Machine-learning estimates, not calculations

crystal & method & remark & result \\
\hline
β-Co(111) deposited on trigonal La₂O₃(01-11) & ML-estimated r2SCAN+rVV10 & this method failed a lab check: work of separation & work of separation (WoS) 1.3 J/m^2 \\
ThO₂(111) deposited on BaZnOS(011) & ML-estimated r2SCAN+rVV10 & - & work of separation (WoS) 0.7 J/m^2 \\
Ta₂Ni(110) deposited on NbSi₂(0001) & ML-estimated r2SCAN+rVV10 & - & work of separation (WoS) 5.7 J/m^2 \\
Be(0001) deposited on Hf₅Ge₃(0001) & ML-estimated r2SCAN+rVV10 & - & work of separation (WoS) 2.7 J/m^2 \\
SrSn₂As₂(0001) deposited on CaTiSiO₅(100) & ML-estimated r2SCAN+rVV10 & this method failed a lab check: work of separation & work of separation (WoS) 0.4 J/m^2 \\
ZrB₂(0001) deposited on Zn₂V₂O₇(110) & ML-estimated r2SCAN+rVV10 & this method failed a lab check: work of separation & work of separation (WoS) 3.6 J/m^2 \\
LuIr₂(110) deposited on cubic C(110) & ML-estimated r2SCAN+rVV10 & this method failed a lab check: work of separation & work of separation (WoS) 4.6 J/m^2 \\
LaZn₅(10-10) deposited on Cr₃C₂(001) & ML-estimated r2SCAN+rVV10 & - & work of separation (WoS) 3.2 J/m^2 \\
AlN(11-20) deposited on CaMoO₄(001) & ML-estimated r2SCAN+rVV10 & - & work of separation (WoS) 2.2 J/m^2 \\
NiSb₂(010) deposited on YSF(0001) & ML-estimated r2SCAN+rVV10 & this method failed a lab check: work of separation & work of separation (WoS) 0.3 J/m^2 \\
P63/mmc Ti3Al(10-10) on Pm-3m CsHgF3(100) & ML-estimated r2SCAN+rVV10 & this method failed a lab check: work of separation & work of separation (WoS) 4.8 J/m^2 \\
TaGe₂(10-10) deposited on Nb₃Pt(100) & ML-estimated r2SCAN+rVV10 & - & work of separation (WoS) 4.4 J/m^2 \\
LaGa₂(10-11) deposited on LuPd(110) & ML-estimated r2SCAN+rVV10 & - & work of separation (WoS) 2 J/m^2 \\
Ir₄Si₅(001) deposited on LaH₂(111) & ML-estimated r2SCAN+rVV10 & - & work of separation (WoS) 2.5 J/m^2 \\
BaAu₂O₄(100) deposited on Cu₂CdGeS₄(110) & ML-estimated r2SCAN+rVV10 & - & work of separation (WoS) 1.2 J/m^2 \\
Ni(001) bonded to NaCl(110) & ML-estimated r2SCAN+rVV10 & this method failed a lab check: a work of adhesion's change between two substrates & interfacial cleavage energy 0.7 J/m^2 \\
WB₂(0001) deposited on Co₂MnGa(111) & ML-estimated r2SCAN+rVV10 & - & work of separation (WoS) 5.4 J/m^2 \\
Fm-3m Pt(111) on I4/mmm TiAl3(001) & ML-estimated r2SCAN+rVV10 & - & work of separation (WoS) 5.2 J/m^2 \\
Pb(110) deposited on FeNi₃(111) & ML-estimated r2SCAN+rVV10 & - & work of separation (WoS) 2.1 J/m^2 \\
F-43m NbFeSb(110) on Fd-3m ZnFe2O4(100) & ML-estimated r2SCAN+rVV10 & - & work of separation (WoS) 2.6 J/m^2 \\
Pm-3n Nb3Au(111) on R-3m KNdS2(0001) & ML-estimated r2SCAN+rVV10 & this method failed a lab check: work of separation & work of separation (WoS) 0.5 J/m^2 \\
Sb(01-15) deposited on TiGa₃(001) & ML-estimated r2SCAN+rVV10 & - & work of separation (WoS) 1.5 J/m^2 \\
Zr₂InN(10-10) deposited on TiO₂(110) (P4₂/mnm) & ML-estimated r2SCAN+rVV10 & this method failed a lab check: work of separation & work of separation (WoS) 1.7 J/m^2 \\
P4/nmm ZrSiS(001) on Fm-3m SrF2(111) & ML-estimated r2SCAN+rVV10 & this method failed a lab check: work of separation & work of separation (WoS) 0.4 J/m^2 \\